NaPbMoF6 (P-31c, no. 163) was studied in ML-HSE06, where its R (below Eg) equals 0.050.

Within ML-r²SCAN and HSE06, InMnO4 (P21/c) is found to have a R (below Eg) of 0.16.

K2CaTe2 (P21/c) was studied in ML-r²SCAN+U and HSE06, where its R (below Eg) equals 0.10.

ScNbO4 (C2, no. 5) was studied in ML-HSE06, where its R (below Eg) equals 0.13.

Within ML-r²SCAN, CoVO4 (P2/c, no. 13) is found to have a R (below Eg) of 0.30.

CsLiFeS2 (Cmme) was studied in ML-r²SCAN, where its R (below Eg) equals 0.16.

spinel Lu2CdSe4 was studied in ML-HSE06, where its R (below Eg) equals 0.18.

Within ML-HSE06, HgSrMo2O8 (I-4m2, no. 119) is found to have a R (below Eg) of 0.09.

Rb2Pt (Pn-3m) was studied in ML-r²SCAN, where its R (below Eg) equals 0.14.

Within ML-r²SCAN, RbBe2(BO3)F2 (R32, no. 155) is found to have a R (below Eg) of 0.037.

Within ML-r²SCAN and r²SCAN+rVV10, BiSb6AsO12 (Pbcn, no. 60) is found to have a R (below Eg) of 0.14.

Al5VO6 (C2/m, no. 12) was studied in ML-r²SCAN+U and HSE06, where its R (below Eg) equals 0.13.

KHSO4 (P63/m, no. 176) was studied in ML-HSE06, where its R (below Eg) equals 0.035.

Within ML-HSE06, AgInSe2 (C2/m) is found to have a R (below Eg) of 0.25.

Within ML-HSE06, Na2Se2O7 (Imma) is found to have a R (below Eg) of 0.055.

Within ML-r²SCAN, Cu5Si2O8F2 (P21/c) is found to have a R (below Eg) of 0.10.